At the ML-r2SCAN+rVV10 level, KSr2YBr8 [P2/m] shows a density of 3.57 g/cm³.